Formula	Space group	System	Method	Remark	Ionization potential [eV]
monoclinic KLiCeO3(10-2)	P21/m	from the bulk band edges	ML-HSE06	-	5.0
rhombohedral LaV5O12(0001)	R-3m	from the bulk band edges	ML-r2SCAN	-	4.3
C12H12Cu3N8	P-1	(210) surface, from the bulk band edges	ML-r2SCAN	-	5.2
Ba5Ga2Se8	Cmce	(001) surface, from the bulk band edges	ML-r2SCAN+rVV10	-	5.0
orthorhombic Sc2SeO2(010)	Immm	from the bulk band edges	ML-r2SCAN	-	5.6
KZnSb	P63/mmc	(11-20) surface, from the bulk band edges	ML-HSE06	-	4.0
monoclinic Y3FeO5(OH)3(001)	P21/m	from the bulk band edges	ML-r2SCAN+U	-	4.7
triclinic Rb4HfO4(-113)	P-1	from the bulk band edges	ML-r2SCAN	-	3.2
trigonal LiRhS2(11-20)	P3m1	from the bulk band edges	ML-r2SCAN	-	5.4
monoclinic LiCdZnGaO4(010)	Pc	from the bulk band edges	ML-r2SCAN	-	6.4
monoclinic DyMoO4Cl(100)	C2/m	from the bulk band edges	ML-HSE06	4f levels left out	9.4
Sn4TeSe7	R3m	(10-11) surface, from the bulk band edges	ML-r2SCAN	-	5.8
tetragonal silicon(IV) oxide(001)	P41212	from the bulk band edges	ML-HSE06	-	10.7
rhombohedral Mn3MoO6(0001)	R-3	from the bulk band edges	ML-r2SCAN+U	-	4.4
rhombohedral tribarium tungstate(01-12)	R-3	from the bulk band edges	ML-HSE06	-	4.7
trigonal Sr2GaRuO6(0001)	P-3m1	from the bulk band edges	ML-r2SCAN	-	4.9
tetragonal LaBi2O4Cl(001)	P4/mmm	from the bulk band edges	ML-HSE06	-	7.4
trigonal AgLaSe2(01-13)	P-3m1	from the bulk band edges	ML-r2SCAN	-	5.2
orthorhombic BaCoO3Cl(100)	Pnma	from the bulk band edges	ML-HSE06	-	6.9
monoclinic SiPS(100)	P21/c	from the bulk band edges	ML-r2SCAN	-	6.0
orthorhombic BaYNaSe2S(011)	Cmcm	from the bulk band edges	ML-HSE06	-	5.6
monoclinic AgOSnN(001)	P21/m	from the bulk band edges	ML-HSE06	-	5.7
orthorhombic CaZnSnN2(100)	Pbca	from the bulk band edges	ML-r2SCAN	-	4.1
monoclinic BaIn2Si3O10(100)	P21/m	from the bulk band edges	ML-HSE06	-	7.9
triclinic Na3Ta4Bi2O5F19(101)	P1	from the bulk band edges	ML-HSE06	-	9.4
Tl2Au2P2Se6	C2/m	(20-1) surface, from the bulk band edges	ML-HSE06	-	5.4
orthorhombic LaY2GaO6(010)	Pna21	from the bulk band edges	ML-r2SCAN+rVV10	-	6.3
monoclinic Y5Mo2O12(11-2)	C2/m	from the bulk band edges	ML-r2SCAN	-	4.5
hexagonal thallium indium sulfide(11-22)	P63/mmc	from the bulk band edges	ML-HSE06	-	5.1
orthorhombic AcScO3(121)	Pnma	from the bulk band edges	ML-HSE06	-	7.0
Sc4SeS5	Cm	(001) surface, from the bulk band edges	ML-HSE06	-	6.5
monoclinic diiron triselenide(110)	C2/c	from the bulk band edges	ML-r2SCAN+rVV10	-	5.7